Estimated by a model fitted to DFT

{"formula": "monoclinic HfO2", "sg": "P21/c", "case": "extra, interstitial hydrogen atom beside a phosphorus atom occupying a hafnium site", "xc": "surrogate HSE06", "binding energy (positive if they attract) (Fermi level at the conduction band's bottom) [eV]": 0.53}
{"formula": "zinc-blende AlAs", "case": "substitutional Cu on the Al site directly beside Be substituting for Al", "xc": "estimated HSE06", "binding energy, neutral complex from neutral partners [eV]": 0.1}
{"formula": "4H-SiC", "case": "complex of N in place of one C atom and a Sb atom occupying a C site", "xc": "ML-predicted HSE06", "fixed-charge binding energy (q = 0) [eV]": 0.56}
{"formula": "α-Al2O3", "case": "F in place of one O atom paired with a Lu_Al substitution", "xc": "estimated HSE06", "complex binding energy, F_O(-1) + Lu_Al(0) → F_O–Lu_Al(-1) [eV]": 1.29}
{"formula": "silicon", "case": "complex of a Cu interstitial and an O atom at an interstitial site", "xc": "ML-estimated HSE06", "equilibrium binding energy at mid-gap [eV]": 0.28}
{"formula": "β-Si3N4", "case": "first-neighbour pair formed by interstitial H and Sn substituting for Si", "xc": "ML-predicted HSE06", "stabilization energy of the pair in Sn_Si(-2) + H_i(-1) → Sn_Si–H_i(-3) [eV]": -0.71}
{"formula": "monoclinic ZrO2", "sg": "P21/c", "case": "complex of a Ga_Zr substitution and an In atom occupying a Zr site", "xc": "ML-HSE06", "binding energy (attraction positive) for Ga_Zr(-1) + In_Zr(-1) → Ga_Zr–In_Zr(-2) [eV]": -0.02}
{"formula": "hafnon, HfSiO4", "case": "nearest-neighbor pair of a copper interstitial and fluorine replacing an oxygen atom", "xc": "ML-predicted HSE06", "association energy for F_O(+1) + Cu_i(+1) → F_O–Cu_i(+2) [eV]": -0.21}
{"formula": "cubic diamond (C)", "case": "nearest-neighbor pair of a V_C vacancy and substitutional B on the C sublattice", "xc": "ML-predicted HSE06", "binding energy (positive if they attract) (B_C(-1) + v_C(-2) → B_C–v_C(-3)) [eV]": 1.3}
{"formula": "h-BN", "sg": "P63/mmc", "case": "vacancy of N next to interstitial Li", "xc": "estimated HSE06", "binding energy (positive if they attract) (Fermi level at mid-gap) [eV]": 0.94}
{"formula": "A-type La2O3", "case": "nearest-neighbor pair of interstitial O and C at an O site", "xc": "ML-estimated HSE06", "stabilization energy of the pair in C_O(+6) + O_i(0) → C_O–O_i(+6) [eV]": 0.82}
{"formula": "MgO", "sg": "Fm-3m", "case": "Ca_Mg-K_i complex", "xc": "ML-predicted HSE06", "complex binding energy, Ca_Mg(0) + K_i(+1) → Ca_Mg–K_i(+1) [eV]": 0.01}